Predictions of a model fitted to DFT (not calculations).

KCl(110)–Bi(0001) interface
functional: ML-r2SCAN+rVV10
remark: this method failed a lab check
separation work: 0.19 J/m2

Ba2Ta5SnO7 [I4/mmm, #139]
functional: ML-DFT-HSE06
estimated band gap: 0.00 eV

Sr2AuIn2 [C2/m, #12]
functional: ML-DFT-r2SCAN
estimated band gap: 0.00 eV

Mo3V electrode on a-ZrO2, with 7 interfacial O atoms per nm²
functional: ML-DFT-r2SCAN
remark: a learned potential made the glass
unrelaxed work of adhesion: 2.92 J/m2